formula & symmetry & system & functional & remark & result \\
\hline
Sc₂TiSnO₆ & P2₁/m & - & ML-r²SCAN+rVV10 & - & bulk modulus 133 GPa \\
CrFe₂Cu & P4/mmm & - & ML-r2SCAN & - & plasma frequency 4.06 eV \\
Hg₀.₀₆₂₅Zn₀.₉₃₇₅S₀.₁₈₇₅Te₀.₈₁₂₅/In₀.₃₁₂₅Al₀.₆₈₇₅As₀.₈₇₅P₀.₁₂₅ heterojunction, coherently strained to (001)-oriented GaSb & - & - & ML-HSE06 + SOC & this method failed a lab check & electron barrier from the first layer into the second -0.18 eV \\
Ba₂LaTaO₆ & P2₁/c & W_Ta center & ML-HSE06 & further charges may be stable & transition level above valence band (+1/0) 3.83 eV \\
monolayer PdS2 on Zr(0001) & - & - & ML-r²SCAN+rVV10 & - & unrelaxed work of separation 6.73 J/m² \\
MgTiAsTe & R3m & - & ML-r²SCAN+rVV10 & - & shear modulus 38.5 GPa \\
CsTl4Bi5Si5O20 & P-4 & - & ML-HSE06 & - & electronic permittivity 3.78 \\
Nb₆O(010) & C2/m & - & ML-r2SCAN & - & work function 3.88 eV \\
C₁₃H₁₈BrNO₂ & P2₁ & - & ML-r2SCAN & without LO-TO splitting & highest zone-center phonon frequency 3203 cm-1 \\
KOsBr₆(011̄2) & R3̄m & - & ML-r2SCAN & - & ionization energy 6.62 eV \\
Li₁₀SrSn₁₂ & I4̄3m & - & ML-r2SCAN & - & mean electron effective mass 0.42 m_e \\
BrAuF7 & Pnma & - & ML-HSE06 & - & electronic permittivity 2.75 \\
Zn₀.₀₆₂₅Mg₀.₉₃₇₅S₀.₄₃₇₅Se₀.₅₆₂₅/InₓGa₁₋ₓAs (x = 0.5625) heterojunction, coherently strained to (001)-oriented In₀.₈₇₅Al₀.₁₂₅As & - & - & ML-HSE06 + SOC & this method failed a lab check & hole barrier from the first layer into the second -1.79 eV \\
amorphous ZrSiHfOx (Zr:Si:Hf = 56:29:15) & - & - & ML-r²SCAN with HSE06's shift & a learned potential made the glass; this method failed a lab check & estimated Tauc gap 5.37 eV \\
Tb₂InN & P6₃/mmc & - & ML-r2SCAN & - & phonon-limited resistivity at 300 K 36.7 μΩ cm \\
TaIn₂Ga₅Hg₂N₁₀ & Pmn2₁ & - & ML-r2SCAN & - & bulk modulus 165 GPa \\
CaHf & Cmcm & Ca–Hf antisite pair, charge: 0 & ML-r2SCAN & - & energy to exchange two nearby atoms 1.22 eV \\
TmTi₂Ga₄(110) & I4/mmm & - & ML-r2SCAN & - & surface energy 1.55 J/m2 \\
BaAuBi & P6̄m2 & neutral V_Ba center, in the barium-rich limit & ML-r²SCAN+rVV10 & - & formation energy 3.55 eV \\
cubic CdS(111)A/Si(100) interface & - & - & ML-r²SCAN+rVV10 & this method failed a lab check & work of separation 1.59 J/m² \\
CsCr₃S₅ & C2/m & - & ML-r2SCAN & without LO-TO splitting & highest zone-center phonon frequency 380 cm-1 \\
Pt₄CuSb₃(211) & P4/mmm & - & ML-r²SCAN+rVV10 & - & work function 4.73 eV \\
cadmium selenide & P6₃mc & I_Se center, growth conditions giving the lowest defect formation energy & ML-r²SCAN+rVV10 with HSE06 band edges & further charges may be stable & formation energy with Fermi level in mid gap -0.07 eV \\
P₀.₉Pr₀.₁O₂.₄ gate dielectric on GaN & - & - & ML-r²SCAN with hybrid band edges & a learned potential made the glass; this method failed a lab check; 4f levels left out & electron barrier 4.82 eV \\
MgTiN₂ & I4₁/amd & - & ML-r2SCAN & - & mean electron effective mass 0.31 m_e \\
Zn(101̄0) contact to 1L SnSe & - & - & ML-r²SCAN+rVV10 with HSE06 band edges & this method failed a lab check & electron barrier 0.74 eV \\
ReSi/β-Ga₂O₃(001) interface & - & - & ML-r²SCAN with HSE06 band edges & this method failed a lab check & electron barrier 0.28 eV \\
AgInSeS & Cc & F_S center, growth conditions giving the lowest defect formation energy & ML-r²SCAN+rVV10 with HSE06 band edges & further charges may be stable & formation energy with Fermi level in mid gap 1.06 eV \\
Pt2Mg & Pnma & (013) surface & ML-r2SCAN & - & work function 4.72 eV \\
AgZnBSe₃ & I4̄2d & - & ML-r²SCAN+rVV10 & - & hole mass 0.80 m_e \\
Ga₃AlO₆ & P1̄ & Si_Al center & ML-DD-RSH-CAM & further charges may be stable & transition level above valence band (+1/0) 6.19 eV \\
NaₓAg₁₋ₓNbO₃ (x = 0.5)/SrZrO₃ heterojunction, coherently strained to (001)-oriented LaSc₀.₅In₀.₅O₃ & - & - & an ML model of a dielectric-dependent hybrid + SOC & this method failed a lab check & hole barrier from the first layer into the second 1.06 eV \\